Rough figures, taken from calculations and perturbed at random

Within approximate r2SCAN, interstitial Au atoms carrying total charge -1 in 4H-SiC is found to have a rate-limiting migration barrier (within the (0 0 1) plane) of 1.13 eV.
Within approximate r2SCAN, Sn on the In site paired with a In vacancy, q = -2 in zinc-blende InP is found to have a migration enthalpy (in all three dimensions) of 2 eV.
H interstitial with charge +1 in α-Al2O3 was studied in approximate HSE06, where its diffusion barrier (in all three dimensions) equals 1.3 eV.
N_O–V_O pair with charge +1 in Y2O3 (bixbyite) was studied in approximate r2SCAN, where its migration barrier (in all three dimensions) equals 1.41 eV.
Within approximate r2SCAN, the Cr_Ti-V_Ti pair in TiC (rock-salt) (remark: The search reached its limit of time before it had tried every likely hop, so a lower path is likelier than usual; The C atoms round a vacancy of Ti can bond to each other in many ways, of which a search meets only some) is found to have a hopping barrier for long-range diffusion (in all three dimensions) of 7.09 eV.
Within approximate r2SCAN, Cu_Ti–V_Ti pair in Ti (hcp) is found to have a hopping barrier for long-range diffusion (within the (0 0 1) plane) of 0.78 eV.
O-site C with an adjacent O vacancy, q = 0 in GeO2 (space group P42/mnm) (rutile, unpaired electrons: 2) was studied in approximate HSE06 (remark: In HSE06 the form with 0 unpaired electrons is 0.08 eV lower, and its own barrier is 2.84 eV), where its migration energy (in all three dimensions) equals 2.86 eV.
O atom at an interstitial site [0] in WSe2 (bulk 2H) was studied in approximate r2SCAN, where its hopping barrier for long-range diffusion (within the (0 0 1) plane) equals 1.93 eV.
Within approximate r2SCAN, W on Hf moving with a neighbouring V_Hf with charge -2 in HfO2 (polar orthorhombic) is found to have a migration enthalpy (along [1 0 0]) of 3.24 eV.
Mg_Sn with a neighbouring V_Sn in the -6 charge state in SnO2 (rutile) was studied in approximate HSE06 (remark: r2SCAN's barrier changed by -0.51 eV from the smaller supercell to the larger, so it may not be converged in the cell's size; The guest and the vacancy have formal charges of one sign, so they may repel, and be kept together only by the definition; In r2SCAN a form with the empty site further from the guest, or the host further rearranged, lies up to 1.0 eV below the lowest compact form; In r2SCAN, at the lowest form, a mostly filled level lies 0.35 eV above the host's conduction edge, so with that method's gap the defect may not hold this charge there), where its long-range migration barrier (in all three dimensions) equals 1.37 eV.
Within approximate r2SCAN, Ar migration by the interstitial mechanism in Y3Al5O12 (space group Ia-3d) (garnet, charge 0) (remark: In r2SCAN a form with the displaced host atom further from the guest, or the host further rearranged, lies up to 0.5 eV below the lowest compact form) is found to have a migration barrier (in all three dimensions) of 0.66 eV.
The 0 state of Si_Cd–V_Cd pair in zinc-blende CdTe was studied in approximate r2SCAN, where its kinetic barrier to long-range diffusion (in all three dimensions) equals 1.89 eV.